Estimates from a network trained on simulations for real and hypothetical materials (not calculations).

ML-r2SCAN+U+rVV10 run on dicopper sulfide(100) (space group C2/m) finished: ionization potential = 5.0 eV
ML-r²SCAN run on CaZn2N2(10-12) (space group P-3m1) finished: ionization potential = 3.4 eV
ML-r²SCAN run on Tl2LaAcSe4 (space group P2/m), (101) surface finished: ionization potential = 4.8 eV
ML-r²SCAN run on rubidium metazirconate(110) (space group Cmcm) finished: ionization potential = 3.4 eV
ML-r²SCAN run on ScIn3Se6 (space group I41/amd), (001) surface finished: ionization potential = 5.9 eV
ML-r2SCAN+rVV10 run on silver chromium dioxide(01-12) (space group R-3m) finished: ionization potential = 4.9 eV
ML-r²SCAN run on K3GdSc2O6(001) (space group C2/m) finished: ionization potential = 1.6 eV
ML-r²SCAN run on PdNi(BO3)2(10-14) (space group R-3) finished: ionization potential = 7.0 eV
ML-r²SCAN run on Mg4HgTe5(11-20) (space group P3m1) finished: ionization potential = 5.7 eV
ML-r²SCAN run on Rb2Ba6Sb5FO(001) (space group I4/mcm) finished: ionization potential = 1.9 eV
ML-r²SCAN run on ZrWO4(1-11) (space group P-1) finished: ionization potential = 4.6 eV
ML-r2SCAN+rVV10 run on Zn4TeSe2S(001) (space group I-42m) finished: ionization potential = 5.6 eV
ML-r2SCAN+rVV10 run on ZnTi2Sn2O7 (space group C2/c), (001) surface finished: ionization potential = 5.8 eV
ML-r2SCAN+rVV10 run on Cd2Ga2Se5(10-1) (space group P21) finished: ionization potential = 6.0 eV
ML-r2SCAN+rVV10 run on Na4Cd2Si2Te4SeS3 (space group P-1), (010) surface finished: ionization potential = 5.0 eV
ML-r²SCAN run on Ca2Nb5In3O19 (space group Cmcm), (101) surface finished: ionization potential = 6.7 eV